Output of a DFT surrogate for real and hypothetical materials (not calculations).

ML-r2SCAN+rVV10 predicts that monoclinic FIMn2O4Sb2 (No. 9) has a distance to the next conduction band of its spin of 0.21 eV.

ML-r2SCAN+U predicts that triclinic Cr2GeMoO6 (No. 1) has a distance to the next conduction band of its spin of 0.37 eV.

ML-r2SCAN+U gives monoclinic As2CaMoO8 (No. 12) a distance to the next conduction band of its spin of 1.05 eV.

ML-r2SCAN+U predicts that trigonal CoO6PdTe (No. 163) has a distance to the next conduction band of its spin of 0.01 eV.

ML-r2SCAN+U gives triclinic CuO3Pt (No. 2) a distance to the next conduction band of its spin of 0.09 eV.

ML-r2SCAN+U gives monoclinic Cu3O12Ra3Sn2V (No. 12) a distance to the next conduction band of its spin of 0.06 eV.

ML-r²SCAN gives monoclinic Ag2MnS6Ti2 (No. 12) a distance to the next conduction band of its spin of 0.03 eV.

ML-r²SCAN gives cubic K4LiO12Pu3 (No. 229) a distance to the next conduction band of its spin of 0.05 eV.

ML-r2SCAN+U predicts that Rb2FeP2O6 (C2/m) has a distance to the next conduction band of its spin of 0.10 eV.

ML-r2SCAN+U predicts that rhombohedral FeGeO11P3 (No. 167) has a distance to the next conduction band of its spin of 0.00 eV.

ML-r²SCAN predicts that monoclinic CaO8PbV2 (No. 4) has a distance to the next conduction band of its spin of 0.24 eV.

ML-r²SCAN predicts that monoclinic Li2NaNp6S12Tl3 (No. 12) has a distance to the next conduction band of its spin of 0.04 eV.